# Neural-network predictions (not first-principles results)

[ML-r²SCAN+rVV10] Dy8SiGe3Se4 (Pmmn), (010) surface: electron work function = 3.6 eV
[ML-r2SCAN meta-GGA] K2Al3Se6 (P-62m): bulk modulus K = 19 GPa
[ML-r2SCAN meta-GGA] melt-quenched amorphous Te-Se-Ba (42 at.% Se and 14 at.% Ba, balance Te) (remark: a learned potential made the glass): static dielectric constant ε0 = 25
[ML-r2SCAN meta-GGA] Hf in Ta at 600 K: ΔG_seg (bulk → GB) = -0.5 eV
[ML-r²SCANh] orthorhombic Fe2Nb4O13 (No. 65): high-frequency relative permittivity = 5.9
[ML-r²SCAN+rVV10] melt-quenched amorphous Ca-Ge-Si-As (38 at.% Ge, 9 at.% Si and 5 at.% As, balance Ca) (remark: a learned potential made the glass): elastic modulus = 46 GPa
[ML-r2SCAN meta-GGA] GaN (10-10)/ErAs interface: specific interfacial energy = 1.4 J/m2
[ML-r²SCAN with HSE06 band edges] Si (111)/YZn12 interface, with segregated P (remark: this method failed a lab check): barrier height ΦBn = 0.4 eV